Formula & Space group & System & Functional & Remark & Result \\
\hline
Na on O-terminated diamond(110) & - & - & ML-r2SCAN & - & interface energy 0.2 J/m² \\
PdH on SiGe(001) & - & - & ML-r2SCAN with HSE06 band edges & this method failed a lab check & electron barrier 0.7 eV \\
Cs12InGe4NbS18 & Cm & - & ML-r2SCAN & - & electronic permittivity by r2SCAN 3.6 \\
In9Pt2Ba & P6/mmm & - & ML-r2SCAN & - & predicted band gap 0.0 eV \\
Pb2SeO & P-1 & neutral V_Se center, Se-rich & ML-r2SCAN+rVV10 & - & formation energy 2.4 eV \\
Sc2RaO4 & Fd-3m & (111)-oriented surface, from the bulk band edges & ML-HSE06 & - & ionization energy 2.8 eV \\
La4BiSAs2 & P2/m & - & ML-r2SCAN+rVV10 & - & plasma frequency 3.0 eV \\
TiLiPS5 & P-1 & - & ML-r2SCAN+rVV10 & - & hole mass 2.0 m_e \\
Cu2Pt6Si & P4_2/mnm & (100)-oriented surface & ML-r2SCAN & - & adsorption energy of CO by r2SCAN -1.9 eV \\
Al2Pt2Co & I4/mmm & - & ML-r2SCAN & - & predicted band gap 0.0 eV \\
Cs2NO2Br & Pbca & - & ML-r2SCAN & - & electronic permittivity by r2SCAN 2.4 \\
Lu5Si3 on F-terminated diamond(110) & - & - & ML-r2SCAN & - & interface energy -4.6 J/m² \\
GaZn2NaSe4 & I-42m & - & ML-r2SCAN+rVV10, without spin-orbit coupling, averaged at 300 K, over all directions & - & mean hole mass 0.8 mₑ \\
crystalline Mo3SiN4 on an a-HfO2 substrate, interfacial oxygen 2 nm⁻² & - & - & ML-r2SCAN & a learned potential made the glass & unrelaxed work of separation 3.4 J/m² \\
PTeO4(OH) (2L) & - & - & ML-r2SCAN+rVV10 & this method failed a lab check & work of separation 0.36 J/m² \\
Nb3AgO8 & P2_1/c & - & ML-HSE06 & - & electronic permittivity 5.2 \\
La3Pd3Ni2 & Cmcm & - & ML-r2SCAN & - & plasma frequency 2.5 eV \\
SrTaO3 & Pm-3m & - & ML-r2SCAN & - & plasma frequency 5.1 eV \\
Mg(0001) on a molybdite-type MoO3(100) substrate & - & - & ML-r2SCAN+rVV10 with HSE06 band edges & - & electron barrier 0.3 eV \\
trigonal Ag2F(10-10) on an orthorhombic Si2N2O(010) substrate, fit 2 & - & - & ML-r2SCAN+rVV10 & this method failed a lab check & work of separation 2.0 J/m² \\
YNa4Sb3Se8 & R-3m & - & ML-r2SCAN & - & electronic permittivity 9 \\
TaSi3 on an a-HfSiO4 substrate & - & - & ML-r2SCAN & a learned potential made the glass; this method failed a lab check & effective work function 4.3 eV \\
junction between Si0.625Ge0.375 and Si0.9375Sn0.0625 (substrate: In0.25Ga0.75As(110)) & - & - & ML-HSE06 + SOC & this method failed a lab check & hole barrier from the first layer into the second 0.1 eV \\
Fm-3m Au(100) on Fddd Sc2S3(001) & - & - & ML-r2SCAN+rVV10 & this method failed a lab check & work of separation 1.0 J/m² \\
ordered Ga0.75Sc0.25N & Cm & Sc and Ga on each other's sites, charge: 0 & ML-r2SCAN & - & energy to exchange two nearby atoms 0.1 eV \\
Al7GaP8 & F-43m & P vacancy & ML-r2SCAN+rVV10 with HSE06 band edges & further charges may be stable & transition level above valence band (0/-1) 1.7 eV \\
ZnNi9Co2 & P4/mmm & - & ML-r2SCAN & - & phonon-limited resistivity at 300 K 4.1 μΩ cm \\
PtIrMg2 & P4/mmm & - & ML-r2SCAN & - & shear modulus 76 GPa \\
AgCu3Ca4Sb8 & P4/nmm & - & ML-r2SCAN+rVV10 & without LO-TO splitting & highest zone-center phonon frequency 210 cm-1 \\
RbSi6Br4Cl2 & Pnma & - & ML-r2SCAN & - & predicted band gap 1.3 eV \\
Al12Mn10SrLi7 & Amm2 & - & ML-r2SCAN & - & predicted band gap 0.0 eV \\
junction between AlSb and Hg0.375Cd0.625Se (substrate: InAs(001)) & - & - & ML-HSE06 + SOC & this method failed a lab check & electron barrier from the first layer into the second -1.5 eV \\